A fitted model's guesses for real and hypothetical materials:

InTiN<sub>2</sub> (120) in Pna2<sub>1</sub>; ML-PBEsol; E<sub>vac</sub> − E<sub>F</sub> 3.65 eV
Zr12Sc5Nb3Ga2Si4 in P1, (01-1) surface; ML-r²SCAN; E<sub>vac</sub> − E<sub>F</sub> 3.48 eV
TaZrP in P-62m, (10-10) surface; ML-r²SCAN; E<sub>vac</sub> − E<sub>F</sub> 3.82 eV
ScMgZn<sub>3</sub> (001) in Cmcm; ML-r²SCAN; E<sub>vac</sub> − E<sub>F</sub> 3.92 eV
Cd<sub>3</sub>Cu<sub>2</sub>Te<sub>9</sub>As<sub>3</sub>Rh (10-12) in P-3m1; ML-r2SCAN+rVV10; E<sub>vac</sub> − E<sub>F</sub> 4.85 eV
Zr2TaC2 in R-3m, (0001) surface; ML-r²SCAN; E<sub>vac</sub> − E<sub>F</sub> 4.49 eV
Zr2Sn5 in C2/m, (11-3) surface; ML-r2SCAN+rVV10; E<sub>vac</sub> − E<sub>F</sub> 4.28 eV
CaMn<sub>2</sub>P<sub>2</sub> (100) in I4/mmm; ML-r²SCAN; E<sub>vac</sub> − E<sub>F</sub> 3.77 eV